Learned estimates of DFT results for known or invented materials (not first-principles results)

When Ba2CeMgGe4Pd2 (space group I-4m2) is calculated with ML-DFT-r2SCAN (remark: without LO-TO splitting), the highest phonon wavenumber at q = 0 (without LO–TO splitting) is 258 cm-1.
When TlGeSeO5Br (space group P21/m) is calculated with ML-DFT-r2SCAN (remark: without LO-TO splitting), the highest phonon wavenumber at q = 0 (without LO–TO splitting) is 925 cm-1.
When ScGa2H3CF8 (space group Pc) is calculated with ML-DFT-r2SCAN (remark: without LO-TO splitting), the highest phonon wavenumber at q = 0 (without LO–TO splitting) is 3318 cm-1.
When HgSn6MgSe8 (space group R-3m) is calculated with ML-DFT-r2SCAN (remark: without LO-TO splitting), the highest phonon wavenumber at q = 0 (without LO–TO splitting) is 200 cm-1.